These calculated values have been blurred a little, so none is exact

wurtzite AlN (P63mc), Y on Al's site
functional: approximate HSE06
transition level above valence band (+1/0): 0.2 eV

monoclinic hafnium(IV) oxide (P2<sub>1</sub>/c), hafnium-site silicon next to hafnium-site indium
functional: approximate HSE06
remark: the host may rearrange around In_Hf–Si_Hf(+1)
transition level above valence band (+1/0): 1.14 eV

α-aluminum(III) oxide, aluminum-site zinc next to aluminum-site hafnium
functional: approximate HSE06
transition level above valence band (0/-1): 7.41 eV